Estimated by a model fitted to DFT

surrogate r2SCAN gives migration of interstitial hafnium in YF3 (space group Pnma) (orthorhombic, charge +4) a migration energy of 2.25 eV.